Machine-learning estimates, not calculations

{"compound": "monoclinic HfO2", "system": "In-on-Hf substitution adjacent to interstitial Ni", "method": "ML-HSE06", "remark": "shallow levels aren't counted", "location of ε(0/-1) above the valence band edge [eV]": 3.54}
{"compound": "4H-SiC", "system": "La_Si-Si_C complex", "method": "ML-HSE06", "remark": "shallow levels aren't counted", "location of ε(0/-1) above the valence band edge [eV]": 1.69}
{"compound": "ZrO2", "system": "mobile interstitial Mn in charge state 0, monoclinic", "method": "ML-HSE06", "migration barrier [eV]": 2.56}